Machine-learning estimates, not calculations

{"formula": "C2/m barium bismuthate (101̄) on top of R3̄m KNdS₂ (101̄4)", "xc": "ML-estimated r²SCAN+rVV10", "interface separation energy [J m⁻²]": 1.1}
{"formula": "Pa3̄ copper disulfide (110) on top of P4₂/mnm manganese(II) fluoride (100)", "xc": "ML-estimated r²SCAN+rVV10", "remark": "this method failed a lab check: work of separation", "interface separation energy [J m⁻²]": 0.5}
{"formula": "Im-3m Li(100) on I4/mmm Th2N2Te(101)", "xc": "ML-estimated r²SCAN+rVV10", "remark": "this method failed a lab check: work of separation", "interface separation energy [J m⁻²]": 1.1}
{"formula": "rock salt-structured hafnium nitride (110) with an aluminum (111) overlayer", "xc": "ML-estimated r²SCAN+rVV10", "remark": "this method has passed no lab check, and failed one on pairs that react", "work of interfacial separation per unit area [J m⁻²]": 3.2}